Machine-learning estimates (not simulated directly):

Task: estimate the ML-r2SCAN with HSE06 band edges result for the ScIn3/AlGaN2(000-1) contact (remark: this method failed a lab check).
Answer: n-type Schottky barrier height 1.46 eV

Task: estimate the ML-r2SCAN with hybrid band edges result for amorphous Mg0.6Al0.4O1.2 on 4H-SiC (remark: a learned potential made the glass; this method failed a lab check).
Answer: conduction band discontinuity (barrier for electrons) 0.41 eV

Q: What does ML-r2SCAN+rVV10 give for YAgAsBr in P-3m1?
A: The predicted Eg is 1.04 eV.

Task: estimate the ML-DFT-r2SCAN result for Ti2Ga on Si(001), with segregated In.
Answer: areal energy density of the interface 0.55 J/m²

Task: estimate the ML-r2SCAN+rVV10 result for Pnma CaH2(001) on top of P6_3mc AlN(10-10) (remark: this method failed a lab check).
Answer: work of interfacial separation 1.78 J/m²

Task: estimate the ML-DFT-r2SCAN result for Fe3Cu3Zn2 in P4/mmm.
Answer: ωp 6.08 eV

Task: estimate the ML-r2SCAN+U result for ErZn3Fe4O12 in P31m (remark: without LO-TO splitting).
Answer: top zone-centre optical mode 651 cm⁻¹

Task: estimate the ML-HSE06 + spin-orbit coupling result for AlP/Al0.4375Ga0.5625As on GaAs(001) (remark: this method failed a lab check).
Answer: ΔEc (second layer relative to the first layer) 0.71 eV

Q: What does ML-r2SCAN+rVV10 with HSE06 band edges give for ZrTe2/ML HfS2 (remark: this method failed a lab check)?
A: The n-type Schottky barrier height is 0.29 eV.

Task: estimate the ML-DFT-r2SCAN result for URbSbO6 (100) in Imma (from the bulk band edges).
Answer: IP 6.06 eV

Q: What does ML-DFT-r2SCAN give for TbH2 in Fm-3m?
A: The ρ(300 K) is 16.5 μΩ-cm.

Q: What does ML-r2SCAN+rVV10 with HSE06 band edges give for a Fm-3m KBr(100)/Pca2_1 ZrO2(100) junction?
A: The ΔEv (film relative to the substrate) is 0.74 eV.

Q: What does ML-DFT-r2SCAN give for Sc2SiO5 (20-1) in C2/c?
A: The IP is 7.19 eV.

Q: What does ML-DFT-r2SCAN give for RhRuAg8Cs14 in P4mm?
A: The αV/3 at 300 K is 27.5 ppm/°C.

Q: What does ML-r2SCAN+rVV10 give for SnPd3F in Pmmn?
A: The predicted Eg is 0.00 eV.

Q: What does ML-DFT-r2SCAN give for Mo3N4 in C2/m?
A: The bulk modulus B0 is 294 GPa.